Sr5(NO4)3F in P63/m, F migration by the interstitial mechanism, charge: -1, path: the easiest
functional: ML-r²SCAN on a learned potential's paths
migration barrier: 0.2 eV

ordered MgGeAs0.5P1.5 in C2, magnesium vacancy (Vac_Mg) diffusion, ion charge: 2, path: the easiest
functional: ML-r²SCAN on a learned potential's paths
migration barrier: 0.7 eV